Values estimated by a neural network for possibly hypothetical materials.

- a-Zr$_{0.9}$Ti$_{0.1}$O$_{1.22}$N$_{0.52}$–GaAs interface: ML-r2SCAN with hybrid band edges (remark: a learned potential made the glass; this method failed a lab check) conduction-edge offset (barrier for electrons) 0.8 eV
- a-La$_{0.6}$Ba$_{0.4}$O$_{1.3}$–3C-SiC interface: ML-r2SCAN with hybrid band edges (remark: a learned potential made the glass; this method failed a lab check) conduction-edge offset (barrier for electrons) 2.3 eV